compound, symmetry, case, functional, remark, result
VSi₃As₃, P1̄, -, ML-r²SCAN, -, vib. free energy (100 K) 43.8 meV/atom
HoWO₄F, C2/m, -, ML-r²SCAN, -, vib. free energy (1000 K) -261 meV/atom
Zr₂Pd₆Cu, C2/m, -, ML-r²SCAN, -, ρ_0 × λ 17.8 ×10⁻¹⁶ Ω m²
BaSr₁₆Zn₄Ga, Fmmm, -, ML-r²SCAN, -, minimum plasma energy ħω_p 1.66 eV
CaLa₂Ag₆, P6/mmm, -, ML-r²SCAN, -, single-crystal elastic constant C13 38 GPa
CeMnGe, P-62m, -, ML-r²SCAN, -, electronic density of states at the Fermi level N(E_F) 0.75 per eV per atom
Ag₂HgSiSe₃S, Cm, -, ML-r²SCAN, -, vib. free energy (600 K) -211 meV/atom
BaSr₂Pt, Cmcm, -, ML-r²SCAN, -, product of resistivity and electron mean free path along the most favourable axis 41.1 ×10⁻¹⁶ Ω m²
Pt₃Bi₄, R3̄m, -, ML-r2SCAN+rVV10, -, θ_D 157 K
Y₂ZnSiSe₃S, Cm, -, ML-r²SCAN, -, single-crystal elastic constant C11 114 GPa
Mg3Sc8ZnO16, Cm, -, ML-r²SCAN, -, hole-polaron binding energy E_b 352 meV
C₆H₉Br₃N₂O₅Sn, P1̄, -, ML-r2SCAN + spin-orbit coupling, -, conduction-band spin-splitting constant α 0.0000 eV Å
C₁₃H₈Br₂INO, P1̄, -, ML-r2SCAN+rVV10, -, CB1–CB2 separation 0.07 eV
Cu₆GeWSe₈, P6₃mc, -, ML-r2SCAN+rVV10 shifted to the HSE06 gap, -, direct absorption onset at α = 1 μm⁻¹ 1.33 eV
KNa3Cl4, Cmmm, -, ML-r2SCAN shifted to the HSE06 gap + spin-orbit coupling, -, zero-frequency electronic birefringence Δn(0) 0.0015
KFe(VO4)(OH), P-1, -, ML-r2SCAN+U shifted to the HSE06 gap, -, zero-frequency electronic birefringence Δn(0) 0.086
YNi₂Si₂, P4/nmm, -, ML-r²SCAN, -, Fermi velocity v_F (rms) 5.26 ×10⁵ m/s
Ag₇TiCu₈F₃₂, I422, -, ML-PBE0, -, J_s 0.056 T
Ca2SnTiSi2O10, P-1, Ho on Sn's site, ML-r2SCAN with HSE06 band edges, further charges may be stable; 4f levels left out, (0/+1) thermodynamic transition level below the conduction band edge 4.34 eV
FeInSi₂O₇, C2, -, ML-r2SCAN+U, -, J_s 0.000 T
Ra₂SiSe₄, P2₁, -, ML-r2SCAN and HSE06, -, maximum energy harvesting figure of merit 0.93 GPa
ZrPt₅P, P4/mmm, -, ML-r²SCAN, "probably metallic, and in good metals electrons carry most of the heat", minimum phonon thermal conductivity 0.719 W/mK
BaV10S16, P-1, -, ML-r²SCAN, -, largest atomic magnetic moment 1.76 μ_B
PdAu₆Cd, I4/mmm, -, ML-r²SCAN, -, width of the energy range where the principal components of Re ε differ in sign 0.000 eV
BaGa2Sb2O7, R32, -, ML-r²SCAN, -, frequency of the most intense IR-active phonon 650 1/cm
La₃Sc₇Nb₃Si₆, P4/mmm, -, ML-r²SCAN, -, transverse sound velocity 3.24 km s⁻¹
C₁₈H₁₈Bi₂Br₆Se₄, P1̄, -, ML-r2SCAN+rVV10, -, electron density-of-states effective mass 2.61 m0
ordered K₁.₂Rb₀.₈CuBr₄, Cm, -, ML-r2SCAN+rVV10, -, hole mass parallel to the c-axis 3.5 m0
Sc6In6Se5S4, C2/m, -, ML-r2SCAN+rVV10, -, reflectivity at 450 nm 37.8 %
VTaN, P3m1, -, ML-r²SCAN, -, θ_D 524 K
Na₂Ta₂HgI₂O₁₂, R3̄, -, ML-HSE, -, predicted band gap with SOC 3.58 eV
K₂PtS₂, Immm, -, ML-r2SCAN+rVV10, -, hole mass parallel to the c-axis 10.4 m0